Learned estimates of DFT results (not calculations)

Yb2MgGe2 in P4/mbm, (100) surface
functional: ML-r2SCAN meta-GGA
surface formation energy: 1.18 J/m²

Cs6ZnHgI5Cl5 in #1
functional: ML-HSE06 hybrid DFT
clamped-ion dielectric permittivity ε(∞): 2.83

non-crystalline Ge-In-Se (37 at.% In and 19 at.% Se, balance Ge)
functional: ML-r²SCAN with HSE06's shift
remark: a learned potential made the glass; this method failed a lab check
estimated optical band gap E_g from the Tauc plot: 0.29 eV

amorphous Sn40Si34Ga15Al11 oxide
functional: ML-r²SCAN+rVV10
remark: a learned potential made the glass
mass density: 4.49 g/cc

RbK2RhH6 (rubidium potassium rhodium hydride) in #225
functional: ML-HSE06 hybrid DFT
clamped-ion dielectric permittivity ε(∞): 2.96

BaCuScTe2Se in Cmcm, #63, dysprosium at the copper position, in the growth that favours it most
functional: ML-r²SCAN+rVV10 with HSE06 band edges
remark: further charges may be stable
E_form (E_F at midgap): 2.49 eV

SrF2(111) on top of SnSe2(0001)
functional: ML-r²SCAN+rVV10
remark: this method failed a lab check
work of interfacial separation: 0.27 J/m²

amorphous Ge28Ga58S14
functional: ML-r2SCAN meta-GGA
remark: a learned potential made the glass
static dielectric constant: 20.7

Y2CoZnC (yttrium cobalt zinc carbide) in #123, (111)-oriented surface
functional: an ML model of the study of adsorption in HSE06 (starting from r²SCAN+rVV10's structures)
CO adsorption energy (HSE06): -2.22 eV

TlSiF5 in Imm2
functional: ML-r2SCAN meta-GGA
m_h: 2.81 m₀

SiO2/HfO2 (amorphous, oxide dipole layer with In/Tb = 50/50)
functional: ML-r2SCAN meta-GGA
remark: a learned potential made the glass; this method failed a lab check; the HfO2 is largely crystalline
V_t shift: -0.268 V

TaO2 in I41/a, (110) surface, from the bulk band edges
functional: ML-HSE06 hybrid DFT
ionization potential: 4.66 eV

Pt7Cu/InGaP2(001)
functional: ML-r²SCAN with HSE06 band edges
remark: this method failed a lab check
barrier height Φ_Bn: 0.87 eV

MgSnO2S in P4/mmm, (110) surface
functional: ML-r²SCAN+rVV10
surface formation energy: 0.76 J/m²

β-Ga2O3/β-(AlxGa1−x)2O3 (x = 0.125) heterojunction, coherently strained to (−201)-oriented β-In0.5Ga1.5O3
functional: an ML model of a dielectric-dependent hybrid+SOC
remark: this method failed a lab check
conduction band offset E_c(β-Al0.25Ga1.75O3) − E_c(β-Ga2O3): 0.17 eV

AgZn7Al2 intermetallic in #139, (001)-oriented surface
functional: ML-r2SCAN meta-GGA
electron work function: 4.20 eV

monolayer MoSe2 on Ti3C2Cl2
functional: ML-r²SCAN+rVV10
unrelaxed W_sep: 0.28 J/m²

FrAs2 (francium arsenide) in #12
functional: ML-r²SCAN and r²SCAN+rVV10
ε(0): 9.5

Sr3SnO(111)/AlAs(110)
functional: ML-r²SCAN+rVV10 with HSE06 band edges
remark: this method failed a lab check
barrier height Φ_Bn: 0.75 eV

thulium tantalate in #2
functional: ML-r2SCAN meta-GGA
r2SCAN-BTE orientationally averaged lattice thermal conductivity at 300 K in the isotopically pure limit: 5.2 W m⁻¹ K⁻¹

Fe3Si/CdTe(001)
functional: ML-r2SCAN meta-GGA
energy per unit interface area: 2.03 J/m²

non-crystalline tin gallium zinc oxide (Sn0.55Ga0.31Zn0.14O1.705)
functional: ML-r²SCAN+rVV10
remark: a learned potential made the glass
mass density: 6.17 g/cc

Ca2LaAlN2O2 in #1, absolute temperature 300 K
functional: ML-r2SCAN meta-GGA
isotopically pure lattice thermal conductivity: 3.9 W m⁻¹ K⁻¹

PbPd8O2(S2O5)7(SO3) in #1
functional: ML-HSE06+D3
formation enthalpy: -0.90 eV atom⁻¹